Machine-learning estimates, not calculations

compound  symmetry  case  theory  result
AlAs  -  P_As with a neighbouring V_As carrying total charge +3, zinc-blende  ML-estimated HSE06  migration enthalpy 2.28 eV
ZrO2  P42/nmc  interstitial Cr diffusion, tetragonal, charge +3  estimated r2SCAN  migration barrier 2.47 eV
GeO2  -  Nb on the Ge site paired with a Ge vacancy in charge state -3, rutile  ML-r2SCAN  migration barrier 3.21 eV
MgO  -  mobile interstitial Te carrying total charge +2, rock-salt  surrogate HSE06  migration enthalpy 1.54 eV
orthorhombic YF3  -  diffusing Ga interstitials in the +3 charge state  ML-predicted r2SCAN  hopping barrier for long-range diffusion 1.63 eV
SiC  -  As on interstitial sites, q = -1, 4H  ML-r2SCAN  kinetic barrier to long-range diffusion 1.89 eV
GaSb  F-43m  interstitial Mo diffusion, zinc-blende, charge +1  ML-estimated r2SCAN  energy barrier for diffusion (excluding formation) 1.05 eV
wurtzite GaN  -  Ta on interstitial sites with charge +1  ML-estimated HSE06  hopping barrier for long-range diffusion 1.46 eV
InP  -  Ni on In moving with a neighbouring V_In in charge state -2, zinc-blende  surrogate r2SCAN  migration barrier 1.91 eV
zinc-blende ZnTe  -  C interstitial with charge +2  estimated r2SCAN  hopping barrier for long-range diffusion 0.67 eV
TiO2  I41/amd  P_O–V_O pair, q = -1, anatase  surrogate r2SCAN  activation energy for migration 2.77 eV
AlN  -  Se_int, q = 0, wurtzite  ML-r2SCAN  rate-limiting migration barrier 1.37 eV